1. BaAu₂NO₂F₁₃ (P-4m2): ML-r2SCAN+rVV10 shifted to the HSE06 gap n∞ 1.6
2. V2WSe4S2 (P3m1): ML-r2SCAN+rVV10 shifted to the HSE06 gap n∞ 3.7
3. Sm₃Al₅O₁₂ (Ia-3d): ML-r2SCAN shifted to the HSE06 gap n∞ 1.8
4. Na₄Ni(P₂O₇)F₂ (Imma): ML-r2SCAN+U shifted to the HSE06 gap n∞ 1.52
5. BeAlF₅ (C2/c): ML-r2SCAN shifted to the HSE06 gap + SOC n∞ 1.37
6. Ag₂MgSiS₄ (Pmn2₁): ML-r2SCAN shifted to the HSE06 gap n∞ 2.3
7. Cs5Ca15I21Cl14 (Cmm2): ML-r2SCAN shifted to the HSE06 gap + SOC n∞ 1.8
8. GeAs₂O₇ (C2): ML-r2SCAN+rVV10 shifted to the HSE06 gap n∞ 1.8
9. Tl₂CdCoF₆ (R-3m): ML-r2SCAN+U shifted to the HSE06 gap n∞ 1.8
10. Cs₂NbI₂Cl₄ (Fmmm): ML-r2SCAN+rVV10 shifted to the HSE06 gap n∞ 2.0
11. Na3HfSi3O9F (C2/m): ML-r2SCAN shifted to the HSE06 gap n∞ 1.56
12. K₂PuNpH₄Br₁₆ (Pm): ML-r2SCAN+rVV10 shifted to the HSE06 gap n∞ 2.0
13. CoSbSe (P2₁3): ML-r2SCAN shifted to the HSE06 gap n∞ 4.5
14. RbMnAs (P4/nmm): ML-r2SCAN+rVV10 shifted to the HSE06 gap n∞ 2.7
15. CsLaS₂ (P6₃/mmc): ML-r2SCAN+rVV10 shifted to the HSE06 gap n∞ 2.1
16. CaPtIrO₆ (P312): ML-r2SCAN shifted to the HSE06 gap n∞ 2.9